| crystal | symmetry | theory | remark | result |
|---|---|---|---|---|
| hexagonal europium hydroxide | - | ML-HSE | - | estimated bandgap 3.24 eV |
| non-crystalline 59TeO2–34BaO–7ZrO2 (mol%) | - | ML-r2SCAN+rVV10 | a learned potential made the glass | modulus of elasticity 35.6 GPa |
| ZrSn2C(001) slab | #12 | ML-r²SCAN | - | energy of adsorption of CO (r²SCAN meta-GGA) -0.13 eV |
| RhSi (111) on an InGaSb2 (001) [zincblende (100)] substrate | - | ML-r2SCAN+rVV10 | this method failed a lab check | work per unit area to separate the interface into two free surfaces 2.00 J m-2 |